ML-DFT (r2SCAN) predicts that Au1 Ba2 Sn3 in Fmmm has a resistivity times mean free path along worst axis of 159 ×10⁻¹⁶ Ω m².

ML-DFT (r2SCAN) gives B1 Co4 Ge2 Y1 in P4/mmm a largest spin moment within a sphere of 0.78 μB.